Surrogate-model predictions

ML-r2SCAN+rVV10 run on Ce(111) bonded to MgSiN₂(100) (β-NaFeO2 structure) (remark: this method failed its lab check) finished: work of separation = 2.3 J m⁻²
ML-r2SCAN+rVV10 run on In(101)/Mo₂C(010) finished: work of separation = 2.6 J m⁻²
ML-r2SCAN+rVV10 run on Pbcn W2C(101) on R-3m BaSiF6(11-20) (remark: this method failed a lab check: work of separation) finished: work of separation = 0.6 J m⁻²
ML-r2SCAN+rVV10 run on PtIn₂(111)/Rb₂Te(111) (remark: this method failed a lab check: work of separation) finished: work of separation = 0.4 J m⁻²
ML-r2SCAN+rVV10 run on P63/mmc Na3Sb(10-10) on R3m InSe(0001) finished: work of separation = 0.3 J m⁻²
ML-r2SCAN+rVV10 run on P63/mmc V2GaC(0001) on P63/mmc ZrNi3(10-10) finished: work of separation = 5.2 J m⁻²
ML-r2SCAN+rVV10 run on SrPd₂(111)/Tm(0001) finished: work of separation = 2.5 J m⁻²
ML-r2SCAN+rVV10 run on Hf₂Te(001)/LiO(11-20) (remark: this method failed a lab check: work of separation) finished: work of separation = 2.1 J m⁻²
ML-r2SCAN+rVV10 run on SiC(100) (F-43m)/SrSe(100) finished: work of separation = 2 J m⁻²
ML-r2SCAN+rVV10 run on Cmmm CdUO4(010) on I41/a ZrGeO4(001) finished: work of separation = 0.9 J m⁻²
ML-r2SCAN+rVV10 run on RbAu(110)/LaInO₃(001) finished: work of separation = 1 J m⁻²
ML-r2SCAN+rVV10 run on WN(10-10)/CdSiAs₂(110) (remark: this method failed a lab check: work of separation) finished: work of separation = 0.4 J m⁻²